These calculated values have been blurred a little, so none is exact.

In this work, the migration barrier Em in the [0 1 0] direction for interstitial Ge diffusion in ordered crystalline InGaZnO₄ (q = +2) at the approximate r2SCAN meta-GGA level is 1.9 eV.
Method: approximate r2SCAN meta-GGA; property: 3D migration barrier; structure: interstitial P diffusion in ordered zinc-blende Si₀.₅Ge₀.₅ (q = +1); value: 0.3 eV.
For interstitial As diffusion in bixbyite Sc₂O₃ (q = +5) (remark: r2SCAN's barrier changed by -0.57 eV from the smaller supercell to the larger, so it may not be converged in the cell's size), the 3D migration barrier at the approximate HSE06 hybrid DFT level of theory is 1.93 eV.
The approximate r2SCAN meta-GGA prediction for the 2D migration barrier in the (0 0 1) plane of interstitial As diffusion in hexagonal La₂O₃ (q = +3) (remark: The lowest form's or the saddle's largest moves, in the smaller cell and then in HSE06, add up to over 0.8 Å, so HSE06's value is less sure) is about 2.3 eV.
The short answer is that the approximate r2SCAN meta-GGA 3D migration barrier for interstitial Al diffusion in zinc-blende CdTe (q = +1) is about 0.36 eV.
The approximate r2SCAN meta-GGA 2D migration barrier in the (0 0 1) plane for interstitial Ga diffusion in hexagonal BN (q = +1) is about 0.0 eV.
This section concerns interstitial As diffusion in rhombohedral LaAlO₃ (q = -1) (remark: r2SCAN's barrier changed by -0.35 eV from the smaller supercell to the larger, so it may not be converged in the cell's size), whose 3D migration barrier in approximate r2SCAN meta-GGA is 0.90 eV.
In the approximate r2SCAN meta-GGA description of interstitial Ga diffusion in bulk 2H-WS₂ (q = +1) (remark: r2SCAN's barrier changed by -0.15 eV from the smaller supercell to the larger, so it may not be converged in the cell's size), the 2D migration barrier in the (0 0 1) plane is 1.3 eV.
